Output of a DFT surrogate for possibly hypothetical materials (not simulated directly):

[ML-r²SCAN] TiNbCoSn2Sb (space group P4/mmm, no. 123): bulk modulus = 110 GPa